The following values are all machine-learning estimates of the named functional's results, rather than calculations or measurements. Some random noise has been added.

Estimated HSE06 predicts the neutral-interstitial binding energy for a vacancy with two N on neighbouring lattice sites in Si after capturing interstitial Cu to be about 2.67 eV.
For a system consisting of the 1NN complex of the As-on-Si substitution with Co at a site normally held by Si in SiGe, the estimated HSE06 pair binding strength (energy by which the neutral pair lies below its separate neutral constituents) is about 1.5 eV.
For one Cr atom in an interstitial position held at the BiV cluster in Ge, estimated HSE06 gives the capture energy (drop in energy on adding one neutral interstitial to the neutral cluster) as 2.6 eV.
The stepwise interstitial binding energy for a vacancy decorated with four As on adjacent substitutional sites in silicon with the Cu interstitial attached (remark: all defects neutral), according to estimated HSE06, is about 3.09 eV.
The estimated HSE06 prediction for the cluster binding energy (isolated neutral vacancy and dopants minus the neutral cluster) of the vacancy-centred SnZn3V cluster in silicon is 6.2 eV.
Checked the estimated HSE06 neutral-pair binding energy for a pair of adjacent defects in SiGe, ordered as zinc blende (the real alloy is random) comprising the Ni interstitial and Pt at a site normally held by Ge and got 1.56 eV.
Applied to the nearest-neighbour pair of the Ti_Si substitutional defect and Li at a site normally held by Si in Si (Fd-3m), estimated HSE06 gives the neutral-pair binding energy (positive when the pair is more stable than its separate neutral parts) as 2.7 eV.
Method: estimated HSE06; property: incremental interstitial binding energy; structure: Ge containing a single S interstitial attached to the PV complex (remark: all defects neutral); value: about 3.3 eV.
The table lists the estimated HSE06 interstitial binding energy (relative to the existing neutral cluster and a distant neutral interstitial, positive if bound) for a vacancy with two Mg on neighbouring lattice sites in silicon with the Co interstitial attached as 2.62 eV.
Estimated HSE06 puts the trap binding energy (last interstitial only, all species neutral, positive if trapped) for the complex formed when Cl at an interstitial site joins a complex of one vacancy and two Zn on adjoining lattice sites in Ge (Fd-3m) at 3.8 eV.
With the estimated HSE06 functional, the sequential binding energy (energy with which the preformed neutral cluster holds one further neutral interstitial) for the O_i defect attached to a vacancy whose nearest neighbours include four N in germanium works out to 1.64 eV.
